Estimates, from a fitted model

Each compound, then its ML-estimated energy of formation [eV/atom]
IrB$_{2}$: -0.17
CuSb2: -0.03
LuMg$_{2}$: -0.09
SbNF$_{2}$ [Cmc2$_{1}$, orthorhombic]: -1.23
AgAsH$_{2}$O$_{3}$: -0.94
Mg2NiN2 [I4/mmm]: -0.64
Cs2LiClO: -1.80
Fe(BrO$_{3}$)$_{2}$: -0.33
Cs6Mg6MnCrO14: -2.34
BiS$_{0.9}$Se$_{0.1}$I: -0.40
CsAuF4: -1.88
Ho$_{2}$S$_{2}$Te: -2.11
CrRh: -0.10
BaSm$_{7}$Na$_{5}$Nb$_{3}$O$_{24}$: -3.16
RuO(SeO$_{4}$): -0.82
HClO$_{4}$: -0.26